Estimates for ideal, clean interfaces

Q: What does ML-predicted r²SCAN+rVV10 give for Mo₂GaC(101̄2) on top of CaMg₂N₂(0001) (remark: this method failed a lab check: work of separation)?
A: The work of separation is 2.2 J m⁻².

Task: estimate the ML-predicted r²SCAN+rVV10 result for TaC(100) on top of In₆WO₁₂(123̄1̄) (remark: this method failed a lab check: work of separation).
Answer: work of separation 1.8 J m⁻²

Q: What does ML-predicted r²SCAN+rVV10 give for Nb₂Se₃(101̄) on top of CdO(100) (remark: this method failed a lab check: work of separation)?
A: The work of separation is 1 J m⁻².

Q: What does ML-predicted r²SCAN+rVV10 give for TiSb₂(110) on top of Ti₃AlC(100)?
A: The work of separation is 2.5 J m⁻².

Q: What does ML-predicted r²SCAN+rVV10 give for Mg(0001) on top of Ba₃SnO(100)?
A: The work of separation is 1 J m⁻².

Task: estimate the ML-predicted r²SCAN+rVV10 result for fcc Co(111) on top of Ag(111).
Answer: work of separation 2.7 J m⁻²

Q: What does ML-predicted r²SCAN+rVV10 give for CoGa₃(100) on top of Ni(111)?
A: The work of separation is 3.4 J m⁻².

Q: What does ML-predicted r²SCAN+rVV10 give for Ti(0001)/CrB-type NbB(010) (remark: this method has passed no lab check, and failed one on pairs that react)?
A: The work of separation is 4.6 J m⁻².

Task: estimate the ML-predicted r²SCAN+rVV10 result for Nb₃Ge(100) on top of Pt₂Si(101).
Answer: work of separation 3.9 J m⁻²

Task: estimate the ML-predicted r²SCAN+rVV10 result for ThOS(001) on top of cubic ZnS(111)A.
Answer: work of separation 0.3 J m⁻²

Task: estimate the ML-predicted r²SCAN+rVV10 result for Pb(001)/Si₃N₄(0001) (β-silicon nitride type) (remark: this method failed its lab check).
Answer: work of separation 0.7 J m⁻²

Task: estimate the ML-predicted r²SCAN+rVV10 result for CoAl(110)/anti-CdI2-type Nb₂C(0001) (remark: this method has passed no lab check, and failed one on pairs that react).
Answer: work of separation 4.8 J m⁻²

Q: What does ML-predicted r²SCAN+rVV10 give for Pm-3m HfIr3(110) on Pm-3m CsCl(110) (remark: this method failed a lab check: work of separation)?
A: The work of separation is 1.2 J m⁻².

Task: estimate the ML-predicted r²SCAN+rVV10 result for Pnma PdSi(101) on Pnma Sr2Si(001) (remark: this method failed a lab check: work of separation).
Answer: work of separation 1.7 J m⁻²

Task: estimate the ML-predicted r²SCAN+rVV10 result for Sr(001)/rock salt-type VC(110) (remark: this method has passed no lab check, and failed one on pairs that react).
Answer: work of separation 2.5 J m⁻²

Q: What does ML-predicted r²SCAN+rVV10 give for ScSb(100) on top of CaCO₃(101̄4) (remark: this method failed a lab check: work of separation)?
A: The work of separation is 0.5 J m⁻².